{"formula": "WZn2V2K3O16", "sg": "P2_1/c", "xc": "ML-HSE06", "ε∞": 2.8}
{"formula": "In8CoLi2", "sg": "P4/mmm", "xc": "ML-r2SCAN, from the Fermi surface", "mean plasma frequency [eV]": 4.8}
{"formula": "WSrO4", "sg": "P2_1/c", "case": "W_{i}", "xc": "ML-HSE06", "remark": "further charges may be stable", "ε(0/-) − Ev [eV]": 4.6}
{"formula": "CeBa2O4", "sg": "P-62m", "case": "F_{O}, in the growth regime where the defect forms most readily", "xc": "ML-r2SCAN with HSE06 band edges", "remark": "further charges may be stable", "defect formation energy E^f for a mid-gap Fermi level [eV]": -0.8}
{"formula": "TaPmCl8", "sg": "P-1", "xc": "ML-r²SCAN", "remark": "4f levels left out", "predicted bandgap [eV]": 2.9}
{"formula": "HfZrSi2Ir8", "sg": "P6322", "case": "(0001) surface", "xc": "ML-r²SCAN", "γ_surf [J m⁻²]": 2.3}
{"formula": "Ga2AgLiS4", "sg": "I-4", "xc": "ML-HSE06", "predicted bandgap [eV]": 3.2}
{"formula": "RuSi2O6", "sg": "P3", "xc": "ML-r²SCAN", "remark": "without LO-TO splitting", "highest-frequency Γ mode without LO–TO splitting [cm⁻¹]": 1102}
{"formula": "amorphous Zn63Ge37 oxide", "xc": "ML-r2SCAN+rVV10", "remark": "a learned potential made the glass", "per-atom formation energy [eV atom⁻¹]": -1.7}
{"formula": "ScGa3–ZnO(0001) interface", "xc": "ML-r2SCAN with HSE06 band edges", "remark": "this method failed a lab check", "barrier height ΦBn [eV]": -0.7}
{"formula": "Sr2OsO4", "sg": "I4/mmm", "xc": "ML-HSE06", "predicted bandgap [eV]": 0.0}
{"formula": "CuRh2OsBa6", "sg": "R3", "xc": "ML-r²SCAN", "predicted bandgap [eV]": 0.0}